Formula; Theory; Remark; Electron injection barrier [eV]
Y₅Si₃/AlGaN₂(0001) stack; ML-r2SCAN with HSE06 band edges; this method failed a lab check; 0.71